# Values estimated by a neural network for real and hypothetical materials

[ML-DFT-HSE06] CdMg(KH2)F3 (space group Cmc21): ΔEf = -1.92 eV atom⁻¹